# A fitted model's guesses for materials that may not exist (not simulated directly)

With ML-r2SCAN+rVV10, we obtain for Fm-3m Pt(100) on P6/mmm NbAu2(11-20) (remark: this method failed a lab check) a work of separation of 4.79 J/m². Calculations on RuN3F2 [C2/m] with ML-r2SCAN+rVV10 yield a shear modulus of 10.7 GPa.